Estimates, from a fitted model

For each compound: ML-estimated Debye temperature [K]; ML-estimated bulk modulus [GPa]
CaAg2As2 | 230 64
Ag3PTe4 | 140 34.1
CaLa2Sb2 | 220 54
Ga0.92Al0.08Ge | 300 62
Fe15Ir2O15 | 420 172
SrMn2Bi2 [I4/mmm] | 180 36.8
Mn0.89Nb0.11 | 430 125
DyMg2Co | 270 56
TaSiAg2 | 260 151
ZrP1.5S0.5 [P4/nmm] | 480 135
KIrC3 | 300 78
GdIr2Pb | 200 138
ErAl2Pd4 | 300 144
MgCu4Sb2 | 240 79
CaBi2Se | 150 44.5
Ir0.58Ni0.144Rh0.216Se2 | 240 109